However they are worded, all statements below give machine-learned estimates of the named method's results, not calculations or measurements. Some random noise has been added.

The binding energy (positive if they attract) (between neutral defects) for Co on Si's site next to Sr on Si's site in diamond cubic Si (Fd-3m), according to ML-estimated HSE06 hybrid DFT, is 2.0 eV.
Using ML-estimated HSE06 hybrid DFT, we find that the trap binding energy (last interstitial only, all species neutral, positive if trapped) for the tantalum interstitial trapped by a vacancy decorated with three Bi on adjacent substitutional sites in diamond cubic Si (Fd-3m) is 1.5 eV.
Question: For fluorine at an interstitial site bound to a monovacancy with four Se substituted in its first shell in diamond-cubic Ge (Fd-3m) (remark: all defects neutral), what is the interstitial-to-cluster binding energy in ML-estimated HSE06 hybrid DFT? Answer: about 1.7 eV.
With the ML-estimated HSE06 hybrid DFT functional, the total cluster binding energy for the vacancy-dopant cluster Sb2Ge2V in diamond cubic Si (Fd$\bar{3}$m) (remark: all defects neutral) works out to about 4.4 eV.
Next is Zn on Si's site next to interstitial Al in zinc-blende SiGe (F-43m, an ordered alloy), where ML-estimated HSE06 hybrid DFT puts the association energy for neutral defects (isolated defects minus complex) at 2.1 eV.
Method: ML-estimated HSE06 hybrid DFT; property: binding energy (positive if they attract) (between neutral defects); structure: P on Ge's site next to interstitial Zr in diamond-cubic Ge (Fd-3m); value: 1.18 eV.
Going by ML-estimated HSE06 hybrid DFT, the total binding energy (energy released on assembling the neutral cluster from isolated neutral defects) for a single BiN3V defect in diamond-cubic Ge (Fd-3m) should be 7.02 eV.
For the complex binding energy (energy cost of separating the pair) for neutral pair from neutral constituents of the Li_Ge–Nbᵢ pair in diamond-cubic Ge (Fd3̄m), ML-estimated HSE06 hybrid DFT yields about 2.34 eV.
Method: ML-estimated HSE06 hybrid DFT; property: binding energy of the added interstitial; structure: the Ti_i defect held at a complex of one vacancy and one Be on adjoining lattice sites in diamond-cubic Ge (Fd-3m) (remark: all defects neutral); value: 3.2 eV.
ML-estimated HSE06 hybrid DFT puts the neutral-interstitial binding energy for one sulfur atom in an interstitial position held at the vacancy-dopant cluster Be3V in diamond-cubic Ge at 5.4 eV.
In this work, the E_bind (positive means attraction) for neutral defects for a substitutional Pt dopant next to Ti in an interstitial position in germanium (Ge) at the ML-estimated HSE06 hybrid DFT level is about 2.3 eV.
With exchange and correlation described by ML-estimated HSE06 hybrid DFT, the trapping energy (energy released when the neutral cluster binds one more neutral interstitial) for the vacancy-dopant cluster Sn4V in Ge after capturing an interstitial iron atom is 1.64 eV.
We consider Ge-site Sc adjacent to Na at an interstitial site in zinc blende Si0.5Ge0.5 (alloy in an ordered configuration), for which the ML-estimated HSE06 hybrid DFT binding energy for neutral pair from neutral constituents (> 0 is attractive) is about 1.6 eV.
The ML-estimated HSE06 hybrid DFT functional places the association energy for neutral pair from neutral constituents (positive means attraction) for Li on Si's site next to Li on Si's site in diamond cubic Si (Fd-3m) at 2.7 eV.
The ML-estimated HSE06 hybrid DFT prediction for the sequential binding energy (energy with which the preformed neutral cluster holds one further neutral interstitial) of a dopant-vacancy complex of composition Be3V in diamond-cubic Ge (Fd-3m) with the Mo_i defect attached is 2.19 eV.
For the interstitial trapping energy for the defect in Si-I made by adding interstitial zinc to a complex of one vacancy and one N on adjoining lattice sites (remark: all defects neutral), the ML-estimated HSE06 hybrid DFT value is 4.9 eV.
